Output of a DFT surrogate for known or invented materials (not simulated directly).

iridium monosilicide (010) (MnP structure) with a cadmium(0001) overlayer
functional: ML-r2SCAN+rVV10
remark: this method failed a lab check
separation work: 1.96 J m-2

magnesium orthosilicate (100) (olivine structure) with a scandium trialuminide (111) overlayer
functional: ML-r2SCAN+rVV10
remark: this method failed a lab check
separation work: 0.94 J m-2

tin dioxide (110) (rutile structure) with a thallium(0001) overlayer
functional: ML-r2SCAN+rVV10
remark: this method failed a lab check
separation work: 1.12 J m-2

Al-terminated titanium aluminum carbide 312 (0001) (312 MAX structure) with a scandium trialuminide (111) overlayer
functional: ML-r2SCAN+rVV10
remark: this method failed a lab check
separation work: 2.36 J m-2

N-terminated ditantalum nitride (0001) (ε-Fe2N structure) with a bismuth(0001) overlayer
functional: ML-r2SCAN+rVV10
remark: this method failed a lab check
separation work: 0.50 J m-2

Pb(001) on TaC(001) (rock salt structure)
functional: ML-r2SCAN+rVV10
remark: this method failed a lab check
separation work: 0.95 J m-2

calcium oxide (110) (rock salt structure) with a vanadium(110) overlayer
functional: ML-r2SCAN+rVV10
remark: this method failed a lab check
separation work: 2.37 J m-2

magnesium tungstate (1̄11) (wolframite structure) with a CuAu(101) overlayer
functional: ML-r2SCAN+rVV10
remark: this method failed a lab check
separation work: 0.63 J m-2